README: all listed values are machine-learned estimates of what the stated method would give and should not be cited as calculations or measurements. Some random noise has been added.

[ML-DFT-HSE06] The pair binding energy (neutral defects, positive if bound) for an interstitial H atom complexed with a Sc dopant on a Ge site (H_{i}–Sc_{Ge}) in zinc-blende SiGe (an ordered alloy) is 2.4 eV.
With the ML-DFT-r2SCAN functional, the segregation energy (dopant energy at the best interface site minus that inside the semiconductor) for a single C atom replacing Si in the interfacial region of NbAu2 (relaxed from COD 1510446)/Si(001) (remark: an idealized interface) works out to -0.6 eV.
The entry for an extra Na atom between lattice sites at the interface of Si(001) with an overlayer of a-Lu0.8Ti0.2O1.6 (remark: an idealized interface; a learned potential made the glass) records the ML-DFT-r2SCAN solute segregation energy (energy with the dopant at its preferred interface site less that with it in the semiconductor) as -2.77 eV.
Entry for Sb(0001)/LaOBr(001) (matlockite structure) with 1.0e15 atoms/cm² of Mg between film and substrate (remark: this method failed a lab check: a work of adhesion's change between two substrates): ML-r²SCAN+rVV10 impurity-modified work of separation = 0.4 J m⁻².
For reference, the ML-DFT-r2SCAN segregation energy per atom (most stable interface position minus a position inside the semiconductor) for Al substituting for Si at the junction of Pb and SiGe(110) (remark: an idealized interface) is -0.04 eV.
Based on ML-r²SCAN+rVV10, the work of separation (relaxed separated slabs minus the joined interface, per unit area, with the impurity on its preferred side) for the In(101)/Al-terminated Ta2AlC(0001) (211 MAX structure) boundary decorated with 2.0 atoms/nm² of C (remark: this method has passed no lab check, and failed one on pairs that react) is estimated at 1.6 J m⁻².
[ML-DFT-HSE06] The binding energy E$_{b}$ (neutral pair from neutral constituents, positive = bound) for interstitial Hf next to interstitial Sc in wurtzite GaN (P63mc) is about 0.2 eV.
Method: ML-r²SCAN+rVV10; property: interfacial work of separation; structure: Ru-terminated RuSi(111) (caesium chloride structure) covered first with 2.6 O atoms per square nanometre and then with Au(001) (remark: this method has passed no lab check, and failed one on pairs that react); value: about 2.02 J m⁻².
For substitutional As at the boundary between SiGe(001) and a film of ScSi (remark: an idealized interface), the bulk-to-interface segregation energy expected from ML-DFT-r2SCAN is about -1.77 eV.
Within ML-DFT-HSE06, the binding energy of the complex (positive if bound) for neutral defects for interstitial manganese complexed with interstitial copper in cubic scandium sesquioxide (#206) comes to -0.1 eV.
With the ML-r²SCAN+rVV10 functional, the interfacial work of separation (both surfaces relaxed, impurity retained by the one that binds it more strongly) for Tl(0001) deposited over N at an areal density of 4.9 nm^-2 on TaN-terminated Ta2N(11-21) (ε-Fe2N structure) (remark: this method has passed no lab check, and failed one on pairs that react) works out to 0.6 J m⁻².
The ML-DFT-r2SCAN segregation energy (final minus initial energy as the dopant leaves the semiconductor interior for the best interface site) for substitutional Se at the boundary between SiGe(001) and a film of a-Ca0.8Ge0.2O1.2 (remark: an idealized interface; a learned potential made the glass) is -0.7 eV.
According to ML-DFT-r2SCAN, the interfacial segregation energy (energy at the preferred interface site, taking the semiconductor interior as zero) for one Cr atom in an interstitial position located at the SiGe(110)/Ta (bcc) boundary (remark: an idealized interface) equals about -2.85 eV.
ML-DFT-HSE06 binding energy of the complex for neutral defects (energy cost of separating the pair) for Pd_Ge-Zr_i in zinc-blende Si0.5Ge0.5 (ordered alloy phase): about 2.0 eV.
